Surrogate-model predictions

surrogate r2SCAN+rVV10 gives an oP10-CrB4(001)/tetragonal dinickel boride (211) stack a work of interfacial separation of 4.26 J/m^2.
surrogate r2SCAN+rVV10 gives P4/mmm MnPt(110) on P42/mnm GeO2(110) (remark: this method failed a lab check: work of separation) a work of interfacial separation of 1.31 J/m^2.
surrogate r2SCAN+rVV10 gives an orthorhombic chromium monoboride (111)/face-centered cubic palladium(111) stack a work of interfacial separation of 4.08 J/m^2.
surrogate r2SCAN+rVV10 gives a rhombohedral AgScO2(01-12)/trigonal magnesium chloride (0001) stack a work of interfacial separation of 0.29 J/m^2.